Estimates, from a fitted model

For each compound: ML-estimated band gap [electronvolts]; ML-estimated volume per atom [Å³]; ML-estimated optical dielectric constant; ML-estimated static dielectric constant ε(0)
CdBa<sub>2</sub>TeS<sub>6</sub> 2.24 26.8 5.8 12.9
Cs<sub>2</sub>Sn<sub>0.97</sub>In<sub>0.03</sub>I<sub>5.95</sub> (cesium tin indium iodide) (Fm-3m, #225) 1.25 44.3 4.63 8.0
NaAs(PTe<sub>3</sub>)<sub>2</sub> 0.99 30.0 12.6 25.3
CuNiBa<sub>4</sub>O<sub>4</sub> 1.40 20.2 5.0 18.5
Na2ZrTe4O12 3.81 15.07 3.84 19.7
SiTe<sub>3</sub>As 0.77 29.5 18.3 41.4
Y0.98Eu0.02OBr 5.61 20.1 3.92 12.5
Ga2SnPbSe6 1.69 27.1 7.9 18.6